Crystal; Symmetry; Method; Result
tetragonal Hf2Cu3Zn; P4mm; ML-DFT (r2SCAN); 11 component of the elastic stiffness tensor in Voigt notation 165 GPa
Ti2MnRh2; Cmc21; ML-DFT (r2SCAN); wavelength at the reflectance minimum 474 nm